Predictions of a model fitted to DFT for known or invented materials (not first-principles results):

When Mg2(ZrO3)F2 in C2/c, monoclinic is calculated with ML-r2SCAN+U, the estimated lowest direct bandgap is 5.40 eV.

We ran ML-r2SCAN+rVV10 on C13H9BrFNO in Cc and found that its estimated lowest direct bandgap is 3.26 eV.

We ran ML-DFT-r2SCAN on SrVS2(SeS3)F in Pbca and found that its estimated lowest direct bandgap is 1.32 eV.

When RaSc2S4 in Pnma is calculated with ML-DFT-HSE06, the estimated lowest direct bandgap is 2.37 eV.

When Na3Fe(BO3)2 in P21/c is calculated with ML-r2SCAN+U, the estimated lowest direct bandgap is 2.71 eV.

We ran ML-DFT-HSE06 on sodium permanganate (NaMnO4) in C2/m, monoclinic and found that its estimated lowest direct bandgap is 2.77 eV.

When LuSc3O6 in Ia-3, cubic is calculated with ML-DFT-r2SCAN, the estimated lowest direct bandgap is 4.23 eV.

We ran ML-r2SCAN+rVV10 on magnesium tin nitride (MgSnN2) in Pna2_1, orthorhombic and found that its estimated lowest direct bandgap is 1.59 eV.

We ran ML-DFT-HSE06 on Rb2Li2CeO4 in P1, triclinic and found that its estimated lowest direct bandgap is 4.22 eV.

When Ga2TaSbO8 in Cmmm, orthorhombic is calculated with ML-DFT-HSE06, the estimated lowest direct bandgap is 3.64 eV.

When Bi4Cu2Nb2O17 in P1, triclinic is calculated with ML-r2SCAN+U, the estimated lowest direct bandgap is 0.84 eV.

When Ge2SnS6 in Ibam, orthorhombic is calculated with ML-DFT-r2SCAN, the estimated lowest direct bandgap is 2.17 eV.

We ran ML-DFT-HSE06 on Mg2AlSnO6 in P-1, triclinic and found that its estimated lowest direct bandgap is 1.59 eV.

We ran ML-r2SCAN+U on Gd2Pu2O7 in Fd-3m, cubic and found that its estimated lowest direct bandgap is 1.38 eV.

When Pb9F6O7Sr in P-1, triclinic is calculated with ML-DFT-HSE06, the estimated lowest direct bandgap is 3.72 eV.

When AlVO3 in Cmcm, orthorhombic is calculated with ML-r2SCAN+U, the estimated lowest direct bandgap is 1.67 eV.

We ran ML-r2SCAN+rVV10 on Na2UI6 in R-3, rhombohedral and found that its estimated lowest direct bandgap is 1.10 eV.

When SrInGaS4 in I-4, tetragonal is calculated with ML-DFT-HSE06, the estimated lowest direct bandgap is 3.54 eV.

We ran ML-DFT-HSE06 on ordered Ga0.2In0.8As in P3, trigonal and found that its estimated lowest direct bandgap is 0.50 eV.

We ran ML-r2SCAN+rVV10 on RbGaP in Cmce, orthorhombic and found that its estimated lowest direct bandgap is 0.96 eV.

We ran ML-DFT-HSE06 on Nd5O4(TeO3)2F3 in C2/m, monoclinic (remark: 4f levels left out) and found that its estimated lowest direct bandgap is 4.76 eV.

We ran ML-DFT-HSE06 on SiAl2O5 in Pbcn, orthorhombic and found that its estimated lowest direct bandgap is 7.10 eV.

When AuCSbTe3 in P3m1, trigonal is calculated with ML-DFT-HSE06, the estimated lowest direct bandgap is 0.93 eV.

We ran ML-DFT-HSE06 on HgBiOBr2F in P4/nmm, tetragonal and found that its estimated lowest direct bandgap is 2.93 eV.

When Pb3Cr2(PO4)4 in P21/c is calculated with ML-r2SCAN+U, the estimated lowest direct bandgap is 3.44 eV.

We ran ML-DFT-HSE06 on NaFeAlH6 in P312, trigonal and found that its estimated lowest direct bandgap is 3.70 eV.

We ran ML-DFT-r2SCAN on Cu3GaO6 in Cmmm, orthorhombic and found that its estimated lowest direct bandgap is 0.52 eV.

We ran ML-DFT-r2SCAN on K3(SeO4)F in I4/mcm, tetragonal and found that its estimated lowest direct bandgap is 5.08 eV.

When Sr6Fe4Al2Si3O21 in P-1, triclinic is calculated with ML-r2SCAN+U, the estimated lowest direct bandgap is 2.68 eV.

We ran ML-DFT-HSE06 on Ge6H6I2O8U in Pc, monoclinic and found that its estimated lowest direct bandgap is 2.59 eV.

We ran ML-r2SCAN+U on Sr3Cr3Fe8O21 in P-1 and found that its estimated lowest direct bandgap is 0.74 eV.

We ran ML-DFT-HSE06 on BaAg2Se2 in I4_1/amd, tetragonal and found that its estimated lowest direct bandgap is 2.82 eV.